compound	symmetry	case	theory	remark	result
tetragonal RbInThCl6	P-42m	-	ML-r2SCAN+rVV10	-	formation energy -2.16 eV per atom
rhombohedral Sr6YGa(BO3)6	R-3	-	ML-r2SCANh	-	static dielectric constant 10.4
fcc Cu (110) contact to tetragonal CdZnTe2 (112) [zincblende (110)]	-	-	ML-r2SCAN+rVV10 with HSE06 band edges	this method failed a lab check	Schottky barrier to the conduction band 0.65 eV
Ga in Pd at 450 K	-	-	ML-r2SCAN	-	free energy of solute segregation to grain boundaries -0.26 eV
hexagonal Ti4InC2As	P-6m2	-	ML-PBEsol	-	formation energy -0.88 eV per atom
a-SiO2/a-HfO2 interface with Sc–Ca oxide interlayer (cation ratio 75:25)	-	-	ML-r2SCAN	a learned potential made the glass; this method failed a lab check; the HfO2 is largely crystalline	threshold voltage shift ΔV_th -0.333 V
hexagonal Ru	P63/mmc	Ru vacancy migration, path: the easiest	ML-r2SCAN on a learned potential's paths	-	activation barrier for hopping 1.99 eV
rhombohedral Rb3ZnSbSe	R3m	-	ML-HSE06	-	predicted electronic band gap 1.68 eV
P-6m2 NbN(10-10) on Pnma Co2Si(001)	-	-	ML-r2SCAN+rVV10	this method failed a lab check	separation work 2.63 J/m^2
CsN3	I4/mcm	-	ML-r2SCAN	-	bulk modulus B_0 16.7 GPa
V on a Ge (111) substrate	-	-	ML-r2SCAN with HSE06 band edges	this method failed a lab check	Schottky barrier to the conduction band 0.59 eV
Ni (111) coating on MgO (001)	-	-	ML-r2SCAN+rVV10 with HSE06 band edges	-	Schottky barrier to the conduction band 3.54 eV
TaNiSi	P21/m	(001) surface	ML-r2SCAN	-	WF 4.56 eV
B-N glass (49 at.% N, balance B, 2.188 g/cc)	-	-	ML-r2SCAN	a learned potential made the glass	static k value 6.18
monoclinic Cd2SeO5	P21/c	neutral vacant O site (VO), O-rich	ML-r2SCAN	-	defect formation enthalpy ΔH_f 1.12 eV
V in contact with amorphous HfSiO4	-	-	ML-r2SCAN	a learned potential made the glass	unrelaxed work of adhesion 2.49 J/m^2
orthorhombic Sr2InSbO6(010)	Cmc21	from the bulk band edges	ML-HSE06	-	ionization potential (IP) 7.33 eV
amorphous Ta56Ir39Nb5 oxide	-	-	ML-r2SCAN+rVV10	a learned potential made the glass	elastic modulus 89 GPa
hexagonal Ce3CdAlS7	P63	-	ML-r2SCAN	-	electronic contribution to the dielectric constant 6.12
monoclinic Na2TbAg2S4(31-2)	C2/m	-	ML-r2SCAN	-	WF 4.89 eV
SiZrON glass (22.4 at.% Si, 11.5 at.% Zr, 62.8 at.% O and 3.3 at.% N)	-	-	ML-r2SCAN+rVV10	a learned potential made the glass	dens. 3.26 g/cm³
tetragonal Ti2Ag	I4/mmm	-	ML-r2SCAN	-	elastic shear modulus 51 GPa
trigonal FeAsO4(10-10)	P3121	-	ML-RPBE	-	ΔE_ads(OH) at the RPBE level 1.70 eV
KTaO3/PbHf0.25Ge0.75O3 heterojunction on a (001) LaScO3 substrate	-	-	an ML model of a dielectric-dependent hybrid + spin-orbit coupling	this method failed a lab check	CBM of PbHf0.25Ge0.75O3 relative to KTaO3 -0.04 eV
orthorhombic YNiSn2	Pnma	-	ML-r2SCAN	-	formation energy -0.57 eV per atom
Ga (010) coating on Mo2C (101)	-	-	ML-r2SCAN+rVV10	this method failed a lab check	ideal work of separation (W_sep) 2.98 J/m^2
trigonal Zr2WSiS8	P312	-	ML-HSE06	-	predicted electronic band gap 0.74 eV
orthorhombic CdGeAsP	I212121	H interstitial (H_i)	ML-HSE06	further charges may be stable	(+1/0) CTL above the VBM 1.04 eV
monoclinic CaGaF5(110)	P21/c	from the bulk band edges	ML-r2SCAN	-	ionization potential (IP) 9.69 eV
Ag2Ga2Se3S	C2	Sr on Ag's site	ML-r2SCAN with HSE06 band edges	further charges may be stable	(+1/0) CTL above the VBM 1.65 eV
Lu on Si(111), with segregated Sc	-	-	ML-r2SCAN	-	interfacial energy σ -1.58 J/m^2
cubic Hf3Cu4Sn4(100)	P-43m	-	ML-r2SCAN	-	WF 4.11 eV